# ML estimates for real and hypothetical materials (not first-principles results)

[an ML model of a dielectric-dependent hybrid+SOC] β-Ga1.25Al0.75O3–β-In0.25Al0.75GaO3 heterointerface on a (−201) β-Al0.75In0.5Ga0.75O3 substrate (remark: this method failed a lab check): ΔE_c (β-Al0.75In0.25GaO3 relative to β-Al0.75Ga1.25O3) = 0.01 eV
[an ML model of a dielectric-dependent hybrid+SOC] KSb0.75Ta0.25O3–AgNbO3 heterointerface on a (001) PbSnO3 substrate (remark: this method failed a lab check): ΔE_c (AgNbO3 relative to KTa0.25Sb0.75O3) = 0.58 eV